Values estimated by a neural network for real and hypothetical materials (not first-principles results).

Q: What does ML-r2SCAN+rVV10 give for monolayer Bi2Se3 on Pb(100)?
A: The work of separation without relaxation is 0.41 J/m².

Q: What does ML-r2SCAN+rVV10 give for monolayer MoS2 contacted by ZrSiTe?
A: The work of separation without relaxation is 0.29 J/m².

Task: estimate the ML-r2SCAN+rVV10 result for monolayer MoSSe (S side down) on TiN(100).
Answer: work of separation without relaxation 0.82 J/m²

Task: estimate the ML-r2SCAN+rVV10 result for monolayer WSe2 on Ag(111).
Answer: work of separation without relaxation 0.64 J/m²